Estimates, from a fitted model

Columns: ML-estimated bulk modulus [GPa]; ML-estimated Debye temperature [kelvin]; ML-estimated atomic volume [Å³/atom]; ML-estimated formation enthalpy [eV/atom]; ML-estimated highest zone-center phonon frequency [cm-1]
Ca3CBr10: 14.3 140 32.0 -1.59 639
Ir5Lu: 254 290 16.45 -0.30 221
BiZnO5P: 75 350 12.87 -2.02 1100
RhCaS3: 82 350 18.47 -1.19 375
CoMoC2: 293 640 9.44 -0.06 795
OsRh4: 289 450 13.72 0.02 229
Mo2Al2ZrP2O16: 45.2 420 14.52 -2.67 1229
ScBRu: 193 470 13.07 -0.75 602